At the ML-HSE level, Mg₂Zr₅O₁₂ in P1̄ shows an electronic permittivity of 4.08.